Estimated by a model fitted to DFT

The V$_\text{O}$–Mn$_\text{i}$ center in MgO was studied in ML-estimated HSE06, where its binding energy (positive if they attract) (v_O(+2) + Mn_i(+3) → v_O–Mn_i(+5)) equals -1.99 eV.

The Be$_\text{Si}$–Ti$_\text{Si}$ center in beta-Si$_3$N$_4$ (P6$_3$/m) was studied in ML-estimated HSE06, where its binding energy (positive if they attract) (Be_Si(-1) + Ti_Si(0) → Be_Si–Ti_Si(-1)) equals 0.19 eV.

The N$_\text{C}$–Ti$_\text{C}$ center in 4H-SiC was studied in ML-estimated HSE06, where its binding energy (positive if they attract) (N_C(+1) + Ti_C(-1) → N_C–Ti_C(0)) equals 0.8 eV.

Within estimated HSE06, F on O's site next to interstitial Fe in theta-Al2O3 (C2/m) is found to have a binding energy (positive if they attract) (Fermi level at the conduction band's bottom) of 1.07 eV.

Within estimated HSE06, the B$_\text{C}$–F$_\text{i}$ center in diamond (C) is found to have a binding energy (positive if they attract) (B_C(-1) + F_i(-1) → B_C–F_i(-2)) of -1.4 eV.

The N$_\text{O}$–C$_\text{i}$ center in HfZrO$_4$ (Pc) (ordered alloy) was studied in ML-predicted HSE06, where its binding energy (positive if they attract) (N_O(-1) + C_i(0) → N_O–C_i(-1)) equals 0.87 eV.

Within estimated HSE06, C on Hf's site next to Si on Hf's site in HfO2 (Pca21) is found to have a binding energy (positive if they attract) (C_Hf(-2) + Si_Hf(0) → C_Hf–Si_Hf(-2)) of 1.2 eV.

The Mg$_\text{Zr}$–Nb$_\text{Zr}$ center in monoclinic ZrO$_2$ (P2$_1$/c) was studied in ML-HSE06, where its binding energy (positive if they attract) (Mg_Zr(-2) + Nb_Zr(-1) → Mg_Zr–Nb_Zr(-3)) equals -0.3 eV.

The F$_\text{O}$–K$_\text{i}$ center in alpha-quartz SiO$_2$ (P3$_2$21) was studied in ML-HSE06, where its binding energy (positive if they attract) (F_O(-1) + K_i(+1) → F_O–K_i(0)) equals 1.78 eV.

Within estimated HSE06, the As$_\text{Ga}$–V$_\text{Ga}$ center in GaN is found to have a binding energy (positive if they attract) (As_Ga(+2) + v_Ga(-2) → As_Ga–v_Ga(0)) of 2.48 eV.

Within surrogate HSE06, the Li$_\text{Al}$–Mn$_\text{Al}$ center in AlN is found to have a binding energy (positive if they attract) (between neutral defects) of 1.6 eV.

The Nb$_\text{Ga}$–Si$_\text{As}$ center in GaAs was studied in estimated HSE06, where its binding energy (positive if they attract) (Nb_Ga(+2) + Si_As(-1) → Nb_Ga–Si_As(+1)) equals 0.83 eV.

Within estimated HSE06, the W$_\text{B}$–V$_\text{B}$ center in cubic BAs (F$\bar{4}$3m) is found to have a binding energy (positive if they attract) (W_B(0) + v_B(-2) → W_B–v_B(-2)) of 1.88 eV.

Within estimated HSE06, the Ta$_\text{Y}$–Na$_\text{i}$ center in C-type Y$_2$O$_3$ is found to have a binding energy (positive if they attract) (Ta_Y(+1) + Na_i(+1) → Ta_Y–Na_i(+2)) of 0.01 eV.

The V$_\text{O}$–Li$_\text{i}$ center in bixbyite Sc$_2$O$_3$ was studied in ML-estimated HSE06, where its binding energy (positive if they attract) (v_O(-1) + Li_i(+1) → v_O–Li_i(0)) equals 1.2 eV.

Within surrogate HSE06, the P$_\text{Ge}$–S$_\text{Ge}$ center in Ge is found to have a binding energy (positive if they attract) (P_Ge(+1) + S_Ge(0) → P_Ge–S_Ge(+1)) of 0.92 eV.

Within ML-estimated HSE06, As on Ga's site next to Sc on Ga's site in beta-Ga2O3 (C2/m) is found to have a binding energy (positive if they attract) (between neutral defects) of 0.1 eV.

The Al$_\text{Si}$–C$_\text{Hf}$ center in HfSiO$_4$ (I4$_1$/amd) was studied in ML-predicted HSE06, where its binding energy (positive if they attract) (Al_Si(-1) + C_Hf(+1) → Al_Si–C_Hf(0)) equals 1.16 eV.

The Al$_\text{Zn}$–La$_\text{Zn}$ center in ZnO was studied in estimated HSE06, where its binding energy (positive if they attract) (between neutral defects) equals -0.38 eV.

Within ML-estimated HSE06, the Ga$_\text{W}$–N$_\text{S}$ center in 2H-WS$_2$ is found to have a binding energy (positive if they attract) (Ga_W(-1) + N_S(-1) → Ga_W–N_S(-2)) of -0.36 eV.

The Hf$_\text{La}$–S$_\text{O}$ center in rhombohedral LaAlO$_3$ (R$\bar{3}$c) was studied in ML-estimated HSE06, where its binding energy (positive if they attract) (Hf_La(+1) + S_O(+6) → Hf_La–S_O(+7)) equals -0.03 eV.

Br on O's site next to P on Cu's site in Cu2O (Pn-3m) was studied in ML-HSE06, where its binding energy (positive if they attract) (Br_O(+1) + P_Cu(0) → Br_O–P_Cu(+1)) equals 1.06 eV.

The Cr$_\text{i}$–Si$_\text{i}$ center in Si was studied in ML-HSE06, where its binding energy (positive if they attract) (Cr_i(+1) + Si_i(+1) → Cr_i–Si_i(+2)) equals 1.01 eV.

Within ML-HSE06, the Si$_\text{Ga}$–W$_\text{Ga}$ center in CuAu-I ordered InGaAs$_2$ (P$\bar{4}$m2) (ordered alloy) is found to have a binding energy (positive if they attract) (Si_Ga(+1) + W_Ga(+1) → Si_Ga–W_Ga(+2)) of -0.26 eV.